# Estimates from a network trained on simulations for materials that may not exist

Task: estimate the ML-HSE06 result for the (012) surface of LuTaO4 (P2/c) (from the bulk band edges).
Answer: ionization potential 8.47 eV

Q: What does ML-HSE06 + spin-orbit coupling give for a GaAs/In$_{0.25}$Al$_{0.75}$As$_{0.8125}$Sb$_{0.1875}$ heterostructure, coherently strained to (001)-oriented In$_{0.375}$Al$_{0.625}$As (remark: this method failed a lab check)?
A: The conduction band step from the first layer to the second layer is 0.57 eV.

Q: What does ML-r²SCAN give for hexagonal CrIr$_{5}$ (11-21) (P-62m)?
A: The surface energy per unit area is 2.65 J/m2.

Task: estimate the ML-r²SCAN result for Pt3Ga2Bi (Cmcm).
Answer: plasma frequency 5.35 eV

Q: What does ML-r²SCAN give for Pd2As on AlAs(001)?
A: The interface energy per unit area is 0.56 J/m2.

Q: What does ML-r2SCAN+rVV10 give for amorphous Ge34Si22Ga16Te28 (remark: a learned potential made the glass)?
A: The per-atom formation energy is 0.05 eV atom⁻¹.

Q: What does ML-r²SCAN give for tetragonal Nb$_{2}$NiMn$_{5}$Si$_{2}$ (P4/mbm)?
A: The estimated band-gap energy is 0.00 eV.

Q: What does ML-HSE06 + spin-orbit coupling give for ZnO/In0.0625Al0.9375N on AlN(0001) (remark: this method failed a lab check)?
A: The valence band step from the second layer to the first layer is 0.78 eV.

Q: What does ML-r²SCAN give for monoclinic Zr$_{2}$AlSiC (Pm)?
A: The plasma frequency is 3.71 eV.

Task: estimate the ML-r²SCAN result for the Cu_Ga + Ga_Cu antisite pair in monoclinic La$_{3}$CuGa (P2$_{1}$/m) (charge: 0).
Answer: swap energy ΔE$_{swap}$ for two nearby atoms 0.02 eV

Task: estimate the ML-r2SCAN+rVV10 result for Bi2AlIn4 (Cmmm).
Answer: plasma frequency 6.74 eV

Task: estimate the ML-HSE06 + spin-orbit coupling result for an InAs$_{1-x}$P$_{x}$ (x = 0.5625)/In$_{0.5625}$Al$_{0.4375}$As$_{0.25}$P$_{0.75}$ heterostructure, coherently strained to (001)-oriented InAs (remark: this method failed a lab check).
Answer: conduction band step from the first layer to the second layer 0.59 eV

Q: What does ML-r2SCAN+rVV10 with HSE06 band edges give for the Ag$_{2}$MoO$_{4}$(111) (Fd-3m)/GaN(10-10) (P6$_{3}$mc) interface?
A: The valence band step from the substrate to the film is -0.29 eV.

Q: What does ML-r²SCAN give for the (401) surface of monoclinic BaGa$_{2}$O$_{4}$ (barium gallate) (C2)?
A: The ionization potential is 5.42 eV.

Task: estimate the ML-r²SCAN result for tetragonal Ba$_{2}$PdGa$_{3}$Co$_{4}$ (P-4m2).
Answer: heat of formation -0.13 eV atom⁻¹

Task: estimate the ML-r²SCAN result for amorphous Si67Co18Ca15 oxynitride with 25% N (remark: a learned potential made the glass).
Answer: static dielectric constant ε$_{0}$ 7.7